Estimates for ideal, clean interfaces

{"compound": "LaH2(111) (Fm-3m)/ZrB12(111) (Fm-3m) interface", "method": "ML-r²SCAN+rVV10", "work of separation [J m-2]": 3.5}
{"compound": "NiAs(10-11) (P6_3/mmc)/ScRh3(110) (Pm-3m) interface", "method": "ML-r²SCAN+rVV10", "work of separation [J m-2]": 3.5}
{"compound": "KPrO2(10-14) (R-3m)/ZnS(100) (F-43m) interface", "method": "ML-r²SCAN+rVV10", "work of separation [J m-2]": 1}
{"compound": "Mo2C(111) (Pbcn)/TlI(001) (Cmcm) interface", "method": "ML-r²SCAN+rVV10", "remark": "this method failed a lab check: work of separation", "work of separation [J m-2]": 1.3}
{"compound": "YSi2(103) (I4_1/amd)/BiCuS2(001) (Pnma) interface", "method": "ML-r²SCAN+rVV10", "remark": "this method failed a lab check: work of separation", "work of separation [J m-2]": 1}
{"compound": "LiGa(111) (Fd-3m)/TiSi(001) (Pnma) interface", "method": "ML-r²SCAN+rVV10", "work of separation [J m-2]": 1.5}
{"compound": "P63/mmc V2AlC(0001) on Pnma Ni3B(010)", "method": "ML-r²SCAN+rVV10", "work of separation [J m-2]": 5.7}
{"compound": "ThTe(110) (Pm-3m)/Ni3P(110) (I-4) interface", "method": "ML-r²SCAN+rVV10", "work of separation [J m-2]": 2.4}
{"compound": "Pr2O3(0001) (P-3m1)/CuInS2(110) (I-42d) interface", "method": "ML-r²SCAN+rVV10", "work of separation [J m-2]": 0.9}
{"compound": "HgPo(100) (Fm-3m)/Ca3VN3(100) (Cmcm) interface", "method": "ML-r²SCAN+rVV10", "remark": "this method failed a lab check: work of separation", "work of separation [J m-2]": 1}
{"compound": "Na(110)/LiF(001) (rock salt structure)", "method": "ML-r²SCAN+rVV10", "remark": "this method failed a lab check: a work of adhesion's change between two substrates", "work of separation [J m-2]": 0.2}
{"compound": "I4/mmm NbPd3(112) on R-3m NaScO2(10-14)", "method": "ML-r²SCAN+rVV10", "remark": "this method failed a lab check: work of separation", "work of separation [J m-2]": 1.1}
{"compound": "Ag3PS4(100) (Pmn2_1)/V2O5(001) (P2_1/m) interface", "method": "ML-r²SCAN+rVV10", "work of separation [J m-2]": 0.4}
{"compound": "Ge(110) (Fd-3m)/Ba3As2O8(0001) (R-3m) interface", "method": "ML-r²SCAN+rVV10", "work of separation [J m-2]": 0.3}
{"compound": "SiO2(01-11) (P3_221)/K2PtCl4(001) (P4/mmm) interface", "method": "ML-r²SCAN+rVV10", "work of separation [J m-2]": 0.3}
{"compound": "Cmcm YGe(111) on P-3m1 NiTe2(0001)", "method": "ML-r²SCAN+rVV10", "work of separation [J m-2]": 1.1}